Estimates, from a fitted model

Each compound, then its ML-estimated ionisation energy [electron-volts]
C3H10Li2SZn: 6.3
K<sub>3</sub>La<sub>2</sub>I<sub>9</sub>: 6.5
RbLa<sub>3</sub>H<sub>3</sub>Br<sub>7</sub>: 7.3
Zn<sub>1.5</sub>Sn<sub>0.5</sub>N<sub>2</sub>: 5.8
NiAsS<sub>3</sub>: 6.2
SnAs<sub>2</sub>H<sub>5</sub>CI<sub>3</sub>: 5.4
Br<sub>2</sub>Te (C2/m, No. 12): 6.2
PtI<sub>2</sub>: 5.7
ordered GeTe<sub>0.5</sub>S<sub>0.5</sub> (Pnma, No. 62): 5.3